Values estimated by a neural network for materials that may not exist (not calculations)

Task: estimate the ML-HSEsol result for Mg2HgTe3 (space group No. 43).
Answer: predicted band gap 2.0 eV

Q: What does ML-HSE06 give for Bi7W3O18 (space group Cm)?
A: The predicted band gap is 1.1 eV.

Task: estimate the ML-HSE06 result for Y3LaP4 (space group No. 160).
Answer: predicted band gap 0.0 eV

Q: What does ML-DD-r2SCANH give for HfO(NO3)2 (space group I-4)?
A: The predicted band gap is 7.5 eV.

Q: What does ML-HSE06 give for Cs2Cd5GeSe8 (space group Cc)?
A: The predicted band gap is 1.8 eV.

Task: estimate the ML-GW (G0W0@r2SCAN) result for SrCaH4 (space group No. 63).
Answer: predicted band gap 4.3 eV

Q: What does ML-HSE06 give for MnCuZn2 (space group No. 123)?
A: The predicted band gap is 0.0 eV.

Q: What does ML-HSE06 give for GeSSe (space group C2/m)?
A: The predicted band gap is 1.7 eV.

Task: estimate the ML-HSE06 result for Cs3CeF7 (space group No. 8).
Answer: predicted band gap 5.1 eV

Q: What does ML-HSE06 give for C22H20GaP6O10 (space group No. 2)?
A: The predicted band gap is 4.1 eV.

Q: What does ML-HSE06 give for AlSeBr (space group P63mc)?
A: The predicted band gap is 3.8 eV.

Task: estimate the ML-HSE06 result for CuCoF3 (space group No. 2).
Answer: predicted band gap 1.7 eV

Task: estimate the ML-HSE06 result for HfSc6Ti3Nb2N12 (space group No. 51).
Answer: predicted band gap 0.0 eV

Task: estimate the ML-HSE06 result for Co3PdAs3S5 (space group No. 146).
Answer: predicted band gap 0.0 eV

Task: estimate the ML-DD-RSH-CAM with spin-orbit coupling result for MgSc2O4 (space group No. 62).
Answer: predicted band gap 7.0 eV

Q: What does ML-DD-r2SCANH with spin-orbit coupling give for K2Ca8P3At3Br6 (space group No. 8)?
A: The predicted band gap is 3.4 eV.

Q: What does ML-HSE06 give for Ge3Sb4O12 (space group I-43d)?
A: The predicted band gap is 4.9 eV.

Task: estimate the ML-HSE06 result for Hg3In2GaAs3Se3 (space group No. 25).
Answer: predicted band gap 0.2 eV

Q: What does ML-HSE06 give for Fr3Sc4AlTe2Se7 (space group P21/m)?
A: The predicted band gap is 1.8 eV.

Task: estimate the ML-HSE06 result for Fe3Se (space group P4/nmm).
Answer: predicted band gap 0.0 eV

Q: What does ML-HSE06 give for K4TeSe (space group No. 123)?
A: The predicted band gap is 2.9 eV.

Q: What does ML-HSE06 give for PbAgGaF6 (space group No. 163)?
A: The predicted band gap is 4.7 eV.

Q: What does ML-GW (G0W0@HSE06) give for magnesium silicon arsenide (space group No. 122)?
A: The predicted band gap is 2.2 eV.

Task: estimate the ML-GW (G0W0@HSE06) result for Mg2Cd3Te2Se3 (space group No. 115).
Answer: predicted band gap 2.3 eV

Task: estimate the ML-HSE06 result for B6Se (space group R-3m).
Answer: predicted band gap 3.1 eV

Q: What does ML-HSE06 give for In4Hg4Ge2Pb2S3 (space group No. 166)?
A: The predicted band gap is 0.0 eV.

Task: estimate the ML-HSE06 result for Zn3CrN4 (space group No. 215).
Answer: predicted band gap 2.0 eV

Task: estimate the ML-HSE06 result for CsBi2Cl7 (space group No. 62).
Answer: predicted band gap 4.1 eV

Task: estimate the ML-HSE06 result for Ba3Lu2(HPO3)6 (space group R-3).
Answer: predicted band gap 7.3 eV

Task: estimate the ML-HSE06 result for CaZn9Al2 (space group No. 141).
Answer: predicted band gap 0.0 eV

Task: estimate the ML-HSE06 result for Li11TiP5 (space group No. 8).
Answer: predicted band gap 1.3 eV

Q: What does ML-HSE06+D3 give for Ge5O4S (space group No. 63)?
A: The predicted band gap is 2.1 eV.